Estimates, from a fitted model

% B0.1Ga0.9As: ML-estimated high-frequency permittivity = 11